Estimated by a model fitted to DFT

orthorhombic Nb₂B₃(010)/orthorhombic SrGd₂O₄(100) was studied in ML-predicted r2SCAN+rVV10 (remark: this method failed a lab check: work of separation), where its work of separation equals 1.5 J/m².
P63/mmc Ti2GaC(0001) on R3c BiFeO3(11-20) was studied in ML-predicted r2SCAN+rVV10 (remark: this method failed a lab check: work of separation), where its work of separation equals 4.8 J/m².
Within ML-predicted r2SCAN+rVV10, C40 TaGe₂(101̄1)/bcc Ta(110) is found to have a work of separation of 3.9 J/m².
R-3m Y2C(0001) on Pnnm Pd2B(110) was studied in ML-predicted r2SCAN+rVV10, where its work of separation equals 3 J/m².
hexagonal LiPd(101̄0)/orthorhombic PdSi(111) was studied in ML-predicted r2SCAN+rVV10, where its work of separation equals 3.5 J/m².
Within ML-predicted r2SCAN+rVV10, orthorhombic RuP₂(010)/tetragonal SrAu₂O₄(110) is found to have a work of separation of 2.6 J/m².
trigonal GeO₂(101̄0)/rhombohedral Ga₂O₃(0001) was studied in ML-predicted r2SCAN+rVV10, where its work of separation equals 1.6 J/m².
P4/nmm CaHCl(001) on R-3c TeO3(01-12) was studied in ML-predicted r2SCAN+rVV10, where its work of separation equals 0.6 J/m².